{"formula": "BeAlVO4", "sg": "Imma, no. 74", "xc": "ML-r²SCAN+U", "ω_LO,max at Γ [cm-1]": 908}
{"formula": "NaErI4", "sg": "P2/c, no. 13", "xc": "ML-r²SCAN+rVV10", "ω_LO,max at Γ [cm-1]": 182}
{"formula": "Na3V5O14", "sg": "P31m, no. 157", "xc": "ML-r2SCAN meta-GGA", "ω_LO,max at Γ [cm-1]": 1060}
{"formula": "Li2Mn5Ag3Se8O12", "sg": "P-1, no. 2", "xc": "ML-r²SCAN+U", "ω_LO,max at Γ [cm-1]": 747}
{"formula": "Ca2RaF6", "sg": "P21/c, no. 14", "xc": "ML-r²SCAN+U", "ω_LO,max at Γ [cm-1]": 466}
{"formula": "ordered In0.5Al0.5BO3", "sg": "R-3, no. 148", "xc": "ML-r2SCAN meta-GGA", "ω_LO,max at Γ [cm-1]": 1431}
{"formula": "ZnAlBiO4", "sg": "Imma, no. 74", "xc": "ML-r²SCAN+U", "ω_LO,max at Γ [cm-1]": 688}
{"formula": "Rb4Zr2H5Br2Cl5", "sg": "C2, no. 5", "xc": "ML-r²SCAN+rVV10", "ω_LO,max at Γ [cm-1]": 1597}
{"formula": "Rb2Cd(TeO3)2", "sg": "P1, no. 1", "xc": "ML-r2SCAN meta-GGA", "ω_LO,max at Γ [cm-1]": 781}
{"formula": "MgPt4(PO4)6", "sg": "R-3, no. 148", "xc": "ML-r2SCAN meta-GGA", "ω_LO,max at Γ [cm-1]": 1233}
{"formula": "Sn2SiS4", "sg": "P21/c, no. 14", "xc": "ML-r²SCAN+rVV10", "ω_LO,max at Γ [cm-1]": 563}
{"formula": "Rb2C2O5", "sg": "P21/c, no. 14", "xc": "ML-r2SCAN meta-GGA", "ω_LO,max at Γ [cm-1]": 1706}
{"formula": "CdZnZrO4", "sg": "P21, no. 4", "xc": "ML-r2SCAN meta-GGA", "ω_LO,max at Γ [cm-1]": 702}
{"formula": "Ba2Sb7Br", "sg": "P213, no. 198", "xc": "ML-r2SCAN meta-GGA", "ω_LO,max at Γ [cm-1]": 170}
{"formula": "NiCoF5", "sg": "C2/c, no. 15", "xc": "ML-r²SCAN+U", "ω_LO,max at Γ [cm-1]": 669}
{"formula": "Sr2La3BeS6F3", "sg": "P-1", "xc": "ML-r2SCAN meta-GGA", "ω_LO,max at Γ [cm-1]": 630}
{"formula": "Rb4Na2Li4Si4O13", "sg": "P-1, no. 2", "xc": "ML-r2SCAN meta-GGA", "ω_LO,max at Γ [cm-1]": 1046}
{"formula": "Fr3KGe2F12", "sg": "P-1", "xc": "ML-r2SCAN meta-GGA", "ω_LO,max at Γ [cm-1]": 643}
{"formula": "Ag3FeAs2O8", "sg": "C2/c, no. 15", "xc": "ML-r²SCAN+U", "ω_LO,max at Γ [cm-1]": 853}
{"formula": "Y2Pd2O7", "sg": "Fd-3m, no. 227", "xc": "ML-r2SCAN meta-GGA", "ω_LO,max at Γ [cm-1]": 665}
{"formula": "Ca16ZnHgB2O21", "sg": "C2", "xc": "ML-r2SCAN meta-GGA", "ω_LO,max at Γ [cm-1]": 940}
{"formula": "YTl(BO3)2", "sg": "R-3, no. 148", "xc": "ML-r2SCAN meta-GGA", "ω_LO,max at Γ [cm-1]": 1372}
{"formula": "MoCoGe", "sg": "F-43m, no. 216", "xc": "ML-r2SCAN meta-GGA", "ω_LO,max at Γ [cm-1]": 305}
{"formula": "K3Rb6SbP2O12", "sg": "C2221, no. 20", "xc": "ML-r2SCAN meta-GGA", "ω_LO,max at Γ [cm-1]": 1023}
{"formula": "BaLa2TiO6", "sg": "R3, no. 146", "xc": "ML-r2SCAN meta-GGA", "ω_LO,max at Γ [cm-1]": 669}
{"formula": "Ca2CuI6", "sg": "Cmce, no. 64", "xc": "ML-r2SCAN meta-GGA", "ω_LO,max at Γ [cm-1]": 219}
{"formula": "Rb3BaSr2V3S12", "sg": "P21, no. 4", "xc": "ML-r²SCAN+rVV10", "ω_LO,max at Γ [cm-1]": 535}
{"formula": "Ba2Y2S5", "sg": "P-1, no. 2", "xc": "ML-r2SCAN meta-GGA", "ω_LO,max at Γ [cm-1]": 341}
{"formula": "Li4Sr3Si2N6", "sg": "C2/m, no. 12", "xc": "ML-r2SCAN meta-GGA", "ω_LO,max at Γ [cm-1]": 903}
{"formula": "Y3O3S", "sg": "R-3", "xc": "ML-r2SCAN meta-GGA", "ω_LO,max at Γ [cm-1]": 554}
{"formula": "CsAgSiO3", "sg": "Ibca", "xc": "ML-r2SCAN meta-GGA", "ω_LO,max at Γ [cm-1]": 1060}
{"formula": "Na3Pu3V4F22", "sg": "C2/c, no. 15", "xc": "ML-r²SCAN+U", "ω_LO,max at Γ [cm-1]": 564}